Q: What does ML-DFT-r2SCAN give for Mg3AuIn in #62?
A: The estimated band gap is 0.00 eV.

Task: estimate the ML-DFT-r2SCAN result for NdAlF6 in #194.
Answer: mean electron mass 2.27 m_e

Q: What does an ML model of a dielectric-dependent hybrid + SOC give for the PbSn0.75Hf0.25O3/AgTaO3 interface, coherently strained to (001)-oriented KTaO3 (remark: this method failed a lab check)?
A: The hole barrier from the first layer into the second is 0.02 eV.

Task: estimate the ML-DFT-r2SCAN result for Zn4TeSe3 in #160.
Answer: electronic permittivity by r2SCAN 6.77